Machine-learning estimates, not calculations

Ti2GaN(10-11) (P6_3/mmc) on a FePt(101) (P4/mmm) substrate by estimated r2SCAN+rVV10 → ideal work of separation (W_sep) 3.3 J/m²
CoSi2(110) (Fm-3m) on a V2B3(010) (Cmcm) substrate by estimated r2SCAN+rVV10 → ideal work of separation (W_sep) 4.42 J/m²
Pm-3m ScPt(110) on I41/amd YSi2(001) by estimated r2SCAN+rVV10 → ideal work of separation (W_sep) 2.48 J/m²
ZrMo2(100) (Fd-3m) on a NbN(10-11) (P-6m2) substrate by estimated r2SCAN+rVV10 → ideal work of separation (W_sep) 4.07 J/m²